Estimates for ideal, clean interfaces

Rh(001) on C-ended Ti3AlC(111) (antiperovskite structure); surrogate r2SCAN+rVV10 (remark: this method has passed no lab check, and failed one on pairs that react); W<sub>sep</sub> 5.68 J m⁻²
ZrN (100) covered by ThN (100); surrogate r2SCAN+rVV10; W<sub>sep</sub> 1.45 J m⁻²
LuRh<sub>2</sub> (100) covered by NiSi (001); surrogate r2SCAN+rVV10; W<sub>sep</sub> 4.3 J m⁻²
Sr<sub>2</sub>TiO<sub>4</sub> (110) covered by Ta (110); surrogate r2SCAN+rVV10 (remark: this method failed a lab check: work of separation); W<sub>sep</sub> 1.78 J m⁻²
CaWO<sub>4</sub> (001) covered by TcP<sub>3</sub> (100); surrogate r2SCAN+rVV10; W<sub>sep</sub> 0.36 J m⁻²
P4/mmm MnIr(110) on R-3m CdCN2(01-12); surrogate r2SCAN+rVV10 (remark: this method failed a lab check: work of separation); W<sub>sep</sub> 1.51 J m⁻²
HfSe<sub>3</sub> (001) covered by Pd<sub>4</sub>S (100); surrogate r2SCAN+rVV10 (remark: this method failed a lab check: work of separation); W<sub>sep</sub> 1.34 J m⁻²
Cr (110)/NiSi<sub>2</sub> (111) interface; surrogate r2SCAN+rVV10 (remark: this method has passed no lab check, and failed one on pairs that react); W<sub>sep</sub> 3.53 J m⁻²
GaF<sub>3</sub> (10-14) covered by trigonal La<sub>2</sub>O<sub>3</sub> (0001); surrogate r2SCAN+rVV10; W<sub>sep</sub> 1.92 J m⁻²
Re (10-10) covered by TbHg (111); surrogate r2SCAN+rVV10; W<sub>sep</sub> 3.37 J m⁻²
ZrRh<sub>3</sub> (110) covered by NbGa<sub>3</sub> (001); surrogate r2SCAN+rVV10; W<sub>sep</sub> 4.27 J m⁻²
NdN (100) covered by BaSe<sub>3</sub> (001); surrogate r2SCAN+rVV10; W<sub>sep</sub> 1.08 J m⁻²